# Predictions of a model fitted to DFT

We ran ML-r²SCAN+rVV10 on amorphous Ta48Cr37La15 oxide (remark: a learned potential made the glass) and found that its formation energy is -2.87 eV/atom.
We ran ML-r2SCAN meta-GGA on a-SiO2/a-HfO2 (oxide layer: 75% C + 25% Y) (remark: a learned potential made the glass; this method failed a lab check; the HfO2 is largely crystalline) and found that its threshold shift is -0.505 V.
When Hg0.3125Zn0.4375Cd0.25S/Zn0.125Mg0.875S0.125Se0.875 grown on InP(001) is calculated with ML-HSE06 + SOC (remark: this method failed a lab check), the hole barrier from the first layer into the second is 0.53 eV.
We ran ML-r2SCAN meta-GGA on La3KO6 [P-1] and found that its mean electron effective mass is 1.71 m_e.
When Zr2TaBeB5 [P3m1] is calculated with ML-r2SCAN meta-GGA, the shear modulus is 233 GPa.
We ran an ML model of the study of adsorption in HSE06 (starting from r²SCAN's structures) on the (21-31) surface plane of HfRhGa [P-62m] and found that its adsorption energy of H by HSE06 is -0.86 eV.
We ran ML-HSE06 + SOC on InAlSb (In fraction 0.8125)/In0.8125Al0.0625Ga0.125Sb grown on In0.75Ga0.25Sb(001) (remark: this method failed a lab check) and found that its electron barrier from the first layer into the second is -0.19 eV.
When amorphous Si40Sb7Te27S26 is calculated with ML-r²SCAN+D3 (remark: a learned potential made the glass), the formation energy is -0.19 eV/atom.